Estimates, from a fitted model

# ML-estimated bulk modulus [GPa]; ML-estimated elastic modulus E [GPa]; ML-estimated Debye temperature θ_D [K]; ML-estimated melting point [kelvin]
Au2S3 = 30 37.0 160 760
CuKP3O9 = 34 60 380 1100
BCo2S4 = 80 112 400 1200
ScCd2 = 72 95 260 1300
LiSr3TaO6 = 100 137 390 2100
LaCrO4 = 110 112 390 1800
VCl2O = 21 39.0 240 720
HoP12Ru4 = 180 248 560 1700
La4MnIrAu2O13 = 140 132 320 1700
Nb8N = 200 167 310 2100
CsAlCuF6 = 38 60 310 1100
NdCO3 = 100 109 400 1600
HfSeO4 = 72 90 300 1500
LaPtO3 = 180 152 340 1900
Ba2Cd3Ga6Te2S18 = 35 47.8 240 1100
Br2O3 = 17 26.7 190 380